Sr3Lu2O6 [I4/mmm] by ML-r2SCAN shifted to the HSE06 gap → n_o(589 nm) 1.90
Zr2O6C [P21/c] by ML-DFT (r2SCAN) → Debye temperature from the mean phonon frequency 939 K
Y3TaO7 [P-1] by ML-DFT (r2SCAN) → binding energy of the hole polaron 347 meV
scandium orthotantalate (ScTaO4) [I41md] by ML-DFT (r2SCAN) → max. energy harvesting FoM 0.28 GPa
ScSeO3Br [Pnma] by ML-DFT (r2SCAN) → highest polar longitudinal optical phonon frequency 891 cm⁻¹
platinum copper bismuth antimonide Pt7CuBi2Sb2 [I4/mmm] by ML-DFT (r2SCAN) → lowest bulk plasmon energy 15.2 eV
CaMo2O12As2 [P21/c] by ML-DFT (r2SCAN) → P-wave velocity V_P 5.01 km/s
GaP(110)/K2Se(111) by ML-r2SCAN+rVV10 → interface dipole Δ 0.95 eV
Ti3GeHBrO6 [P3m1] by ML-r2SCAN+U+rVV10 shifted to the HSE06 gap → birefringence Δn at long wavelengths 0.142
NdOsGeIn2 [I4mm], neutral vacancy on the neodymium sublattice by ML-DFT (r2SCAN) (remark: 4f moments left out) → ΔM_tot per vacancy 0.001 μ_B
trinickel aluminide (Ni3Al) [C2/m] by ML-DFT (r2SCAN) → spin polarization ratio at the Fermi level -57 %
TbLaO3 [Pnma], (001) surface by ML-DFT (r2SCAN) → occupied surface-state energy referenced to the valence band top 0.209 eV